These calculated values have been blurred a little, so none is exact.

Entry for the Al–Ge complex (Al$_{Y}$–Ge$_{Y}$) in cubic yttrium(III) oxide: approximate PBE0 (+1/−1) thermodynamic transition level above the valence band edge = about 3.97 eV.
Within approximate r2SCAN, the 3D migration energy E$_m$ (upper bound) for Co migration by the interstitial mechanism in GeO2 (P42/mnm, rutile, charge +3) (remark: At the highest saddle the closed shell isn't the lowest electronic state; If the spin changes on the way, to 4 unpaired electrons, the barrier in r2SCAN in the smaller cell could be as low as 1.75 eV; If the spin changes on the way, to 2 unpaired electrons, the barrier in r2SCAN could be as low as 1.59 eV; If the spin changes on the way, to 2 unpaired electrons, the barrier in HSE06 could be as low as 1.46 eV) comes to 3.0 eV.
Evaluating the migration barrier E$_m$ in the [0 1 0] direction for interstitial As (As$_{i}$) diffusion in α-quartz germanium oxide (charge state +3) with approximate r2SCAN gives 1.1 eV.
Density functional theory with approximate r2SCAN puts the 3D migration energy E$_m$ (upper bound) for interstitial Fe (Fe$_{i}$) diffusion in ordered ferroelectric hafnium zirconate (charge state 0, unpaired electrons: 2) at about 2.5 eV.
